Estimates from a network trained on simulations

Au$_{16}$In$_3$Sn$_4$Y$_9$ in No. 12 by ML-r2SCAN meta-GGA -> quasi-static Q$_{LSPR}$ (−ε$_1$/ε$_2$) at 633 nm 0.21
Zr2AuNi in Fm-3m by ML-r2SCAN meta-GGA -> mean-field transition temperature T$_{MF}$ 100 K
As$_3$SbSe$_6$ in No. 11, hydrogen at an interstitial site, in the growth environment that most promotes this defect by ML-r²SCAN+rVV10 with HSE06 band edges (remark: further charges may be stable) -> defect formation energy of the -1 charge state for E$_F$ at the valence band edge 1.99 eV
AsBe$_2$H$_2$Rb in No. 63, T = 300 K by ML-r2SCAN meta-GGA -> frequency below which phonons contribute 90% of κ$_L$ 432 cm^-1
PtSi on N-terminated diamond(110) by ML-r²SCAN with HSE06 band edges (remark: this method failed a lab check) -> Schottky barrier height for holes 2.90 eV
Ba$_2$Bi$_4$CuPd$_3$ in No. 25 by ML-r2SCAN meta-GGA -> reflectivity for light of wavelength 650 nm 49.1 %
Cl$_6$Cs$_2$K$_2$Pb in No. 12 by ML-r²SCAN+rVV10 -> atomisation energy per atom including spin-orbit effects 3.16 eV atom⁻¹
Mg$_3$Pb$_4$Y$_2$ in No. 64 by ML-r2SCAN meta-GGA -> quasi-static Q$_{LSPR}$ (−ε$_1$/ε$_2$) at 633 nm 0.09
K3InS3 in F23 by ML-r2SCAN meta-GGA -> phonon free energy F$_{ph}$(298 K) -36 meV atom⁻¹
Zr6SiAs2 in P-62m by ML-r2SCAN meta-GGA -> absorptive part of the interband relative permittivity at 0.75 eV 30.4
AlFeOsV in No. 216 by ML-r2SCAN meta-GGA -> θ$_D$ 545 K
Zn4Te3S in R3m by ML-r2SCAN meta-GGA -> effective mass of the hole polaron 0.61 mₑ
Ni$_3$C (10$\bar{1}$4) covered by Mo (100) by ML-r²SCAN+rVV10 -> contact potential difference -0.58 eV
CrN$_{18}$O$_6$Zr$_{15}$ in No. 11, (100) slab by ML-r2SCAN meta-GGA -> offset of occupied surface levels above the VB edge 0.205 eV
BaS (100) covered by Li (100) by ML-r²SCAN+rVV10 -> shortest interatomic distance across the interface 2.40 angstrom
AlMnO$_6$Te in No. 149 by ML-r2SCAN meta-GGA -> mean interband ε″ (800–2500 nm) 3.2